Surrogate-model predictions

{"formula": "Pt(001) on Na2O(110) (antifluorite structure)", "xc": "ML-r²SCAN+rVV10", "remark": "this method failed a lab check: a work of adhesion's change between two substrates", "W_sep [J m-2]": 1.8}
{"formula": "HfGe2(021)/rhombohedral CuAlO2(01-12) junction", "xc": "ML-r²SCAN+rVV10", "remark": "this method failed a lab check: work of separation", "W_sep [J m-2]": 0.72}
{"formula": "Zr5Si3(10-10)/LaPt2(100) junction", "xc": "ML-r²SCAN+rVV10", "W_sep [J m-2]": 3.23}
{"formula": "film of Al(111) on N-terminated Ta2N(11−21)", "xc": "ML-r²SCAN+rVV10", "remark": "this method has passed no lab check, and failed one on pairs that react", "W_sep [J m-2]": 1.9}
{"formula": "Mn5Ge3(10-10)/Th(110) junction", "xc": "ML-r²SCAN+rVV10", "W_sep [J m-2]": 2.56}
{"formula": "Er(10-11)/hexagonal GaN(10-10) junction", "xc": "ML-r²SCAN+rVV10", "remark": "this method failed a lab check: work of separation", "W_sep [J m-2]": 3.24}
{"formula": "LaPb3(110)/Nb5Ge3(110) junction", "xc": "ML-r²SCAN+rVV10", "W_sep [J m-2]": 2.34}
{"formula": "Im-3m Fe(111) on P6/mmm YSi2(10-11)", "xc": "ML-r²SCAN+rVV10", "W_sep [J m-2]": 3.35}
{"formula": "Pb(111)/RbTbSe2(10-14) junction", "xc": "ML-r²SCAN+rVV10", "remark": "this method failed a lab check: work of separation", "W_sep [J m-2]": 0.41}
{"formula": "film of Ce(001) on NbN(001)", "xc": "ML-r²SCAN+rVV10", "remark": "this method has passed no lab check, and failed one on pairs that react", "W_sep [J m-2]": 2.35}
{"formula": "SrMg2N2(0001)/Ba2ZnAs2(010) junction", "xc": "ML-r²SCAN+rVV10", "W_sep [J m-2]": 0.64}
{"formula": "PbTe(110)/Ag2GeO3(011) junction", "xc": "ML-r²SCAN+rVV10", "W_sep [J m-2]": 1.39}
{"formula": "SiO2(001) (P41212)/CdP2(010) junction", "xc": "ML-r²SCAN+rVV10", "W_sep [J m-2]": 1.78}
{"formula": "V2MoO8(010)/BaCu2Se2(100) junction", "xc": "ML-r²SCAN+rVV10", "W_sep [J m-2]": 1.32}
{"formula": "Fm-3m TiN(100) on Pm-3m TbZn(100)", "xc": "ML-r²SCAN+rVV10", "W_sep [J m-2]": 2.14}
{"formula": "Pnma NdScO3(100) on I4/mcm AgAuF4(110)", "xc": "ML-r²SCAN+rVV10", "W_sep [J m-2]": 1.81}